Formula & Method & Grain-boundary segregation free energy ΔG$_{seg}$ [eV] \\
\hline
Tc in Mo at 600 K & ML-r²SCAN & -0.37 \\
Sb dissolved in Mo at 900 K & ML-r²SCAN & -1.08 \\
Cr dissolved in Cu at 650 K & ML-r²SCAN & -0.30 \\
Sn dissolved in Co at 550 K & ML-r²SCAN & -0.65 \\
P in Mo at 550 K & ML-r²SCAN & -1.82 \\
Pd-doped hcp-Co at 550 K & ML-r²SCAN & -0.26 \\
P in Mo at 750 K & ML-r²SCAN & -1.78 \\
Br dissolved in Ag at 600 K & ML-r²SCAN & -0.53 \\
Cl in Mo at 500 K & ML-r²SCAN & -2.27 \\
Br dissolved in Ni at 400 K & ML-r²SCAN & -1.31 \\
Cd dissolved in Ni at 700 K & ML-r²SCAN & -0.72 \\
In dissolved in Pd at 800 K & ML-r²SCAN & -0.09 \\